Machine-learning estimates, not calculations

crystal; functional; remark; work of separation [J/m²]
HfTe2(0001) (P-3m1)/Y2BiO2(101) (I4/mmm) stack; surrogate r²SCAN+rVV10; -; 0.78
ScPd3(100) (Pm-3m)/Ru2Si(001) (Pnma) stack; surrogate r²SCAN+rVV10; -; 3.68
P4/nmm ZrSiS(001) on P42/mnm Ti2N(111); surrogate r²SCAN+rVV10; -; 2.27
Fd-3m LiGa(111) on P63/mmc V2AlC(0001); surrogate r²SCAN+rVV10; -; 2.85
Pm-3m CsBr(110) on P4/nmm LaOCl(001); surrogate r²SCAN+rVV10; -; 0.24
ZrS(001) (P4/nmm)/ZnTiO3(0001) (R-3) stack; surrogate r²SCAN+rVV10; this method failed a lab check: work of separation; 0.6
I4/mmm TiGa3(001) on I4/m Nb5Te4(110); surrogate r²SCAN+rVV10; -; 1.54
Fm-3m LaMg3(111) on P63mc BeO(11-20); surrogate r²SCAN+rVV10; this method failed a lab check: work of separation; 0.71
Tm(0001) (P63/mmc)/Sm2O2S(0001) (P-3m1) stack; surrogate r²SCAN+rVV10; this method failed a lab check: work of separation; 2.72
Ca-ended orthorhombic perovskite-structured CaZrO3(010)/Ni(001) interface; surrogate r²SCAN+rVV10; this method failed a lab check: a work of adhesion's change between two substrates; 1.45
LaSeF(0001) (P63/mmc)/CaAgAs(0001) (P-62m) stack; surrogate r²SCAN+rVV10; -; 1.11
CsS(010) (Immm)/Hf2N2S(0001) (P-3m1) stack; surrogate r²SCAN+rVV10; -; 0.47
TaN(10-11) (P-6m2)/BaTiO3(010) (Amm2) stack; surrogate r²SCAN+rVV10; this method failed a lab check: work of separation; 2.9
RuO2(110) (P42/mnm)/CaCN2(01-12) (R-3m) stack; surrogate r²SCAN+rVV10; this method failed a lab check: work of separation; 0.99
FeB(001) (Pnma)/Sn(100) (I41/amd) stack; surrogate r²SCAN+rVV10; -; 2.04
Hf2Si(001) (I4/mcm)/MgO(100) (Fm-3m) stack; surrogate r²SCAN+rVV10; this method failed a lab check: work of separation; 1.62